Surrogate-model predictions

Within ML-HSE06, Sc on Hf's site next to Sn on Hf's site in HfO2 (Pca21) (remark: shallow levels aren't counted) is found to have a (-/0) defect level above the top of the valence band of 0.74 eV.
As on Mo's site next to In on Mo's site in 2H-MoS2 (P63/mmc) was studied in ML-HSE06 (remark: shallow levels aren't counted), where its (-/0) defect level above the top of the valence band equals 0.05 eV.
Interstitial arsenic diffusion in cuprite red copper oxide (5+ charge state) was studied in ML-r2SCAN, where its migration barrier equals 1.24 eV.
Ge on C's site next to interstitial Co in C (Fd-3m) was studied in ML-predicted HSE06, where its pairing energy ((Ge_C-Co_i) (q = 0) from Ge_C (q = 0) + Co_i (q = 0), energy cost of separating the pair) equals 0.07 eV.
A complex of an interstitial iron atom and chlorine replacing carbon in 4H-carborundum was studied in ML-estimated HSE06, where its pairing energy (neutral pair from neutral constituents, energy cost of separating the pair) equals 1.04 eV.
Within ML-predicted HSE06, a complex of an interstitial sodium atom and molybdenum replacing aluminum in AlN (aluminium nitride) is found to have a pairing energy (E_F at the VBM, energy cost of separating the pair) of -1.45 eV.
Within ML-predicted r2SCAN, vacancy-mediated indium diffusion on the platinum sublattice in Pt (platinum) is found to have a migration barrier of 1.58 eV.
Interstitial gallium diffusion in tetragonal zirconium(IV) oxide (3+ charge state) was studied in ML-r2SCAN, where its migration barrier equals 1.99 eV.
A complex of an interstitial hydrogen atom and an interstitial fluorine atom in β-gallium sesquioxide was studied in surrogate HSE06, where its pairing energy (E_F at midgap, energy cost of separating the pair) equals 0.97 eV.
Within ML-estimated HSE06, Zr on La's site next to interstitial Co in hexagonal La2O3 (P-3m1) (remark: shallow levels aren't counted) is found to have a (0/+) defect level above the top of the valence band of 4.48 eV.
Interstitial sulfur diffusion in GaSb (gallium(III) antimonide) (neutral charge state) was studied in ML-estimated HSE06, where its migration barrier equals 0.91 eV.
Ba on Ge's site next to Mg on Ge's site in rutile GeO2 (P42/mnm) was studied in ML-HSE06, where its pairing energy ((Ba_Ge-Mg_Ge) (q = +2) from Ba_Ge (q = +2) + Mg_Ge (q = 0), energy cost of separating the pair) equals 2.2 eV.